Neural-network predictions for real and hypothetical materials.

AgScAs₂ in P4/nmm was studied in ML-r2SCAN, where its intrinsic resistivity at 300 K equals 22 micro-ohm cm.

Within ML-HSEsol, SrOCNCl in P2₁/m is found to have a predicted bandgap energy of 6.5 eV.